# Estimates from a network trained on simulations for known or invented materials (not first-principles results)

Co2FeAgO4 (P1, #1)
functional: ML-r2SCAN+U
me*: 1.35 m_0

cadmium(10-10)–1L bismuth oxychloride interface
functional: ML-r2SCAN+rVV10 with HSE06 band edges
remark: this method failed a lab check
n-type Schottky barrier: -0.29 eV

β-Ga2O3/β-In0.5Al0.5GaO3 interface, (001) orientation, at the in-plane lattice constant of β-Al0.75In0.5Ga0.75O3
functional: an ML model of a dielectric-dependent hybrid + SOC
remark: this method failed a lab check
conduction-band edge of β-Al0.5In0.5GaO3 above that of β-Ga2O3: 0.07 eV

Ni10H8AuCl2N3O3 (C2/c, #15)
functional: ML-DFT-HSE06
predicted VBM–CBM gap: 2.21 eV

chalcopyrite MgSnSb2
functional: ML-DFT-r2SCAN
electronic dielectric constant: 12.0

SiGe(110)/potassium niobate (010)
functional: ML-r2SCAN+rVV10
remark: this method failed a lab check
W_sep: 1.53 J m-2

Sr2BiFeO6 (Fm-3m, #225), at a temperature of 300 K
functional: ML-r2SCAN+U
κ_lat without phonon-isotope scattering: 3.18 W/m·K

K2Dy4Cu4Se9 (C2/m), Se on Dy's site
functional: ML-DFT-HSE06
remark: further charges may be stable; 4f levels left out
(+1/0) thermodynamic transition level above the valence band edge: 0.30 eV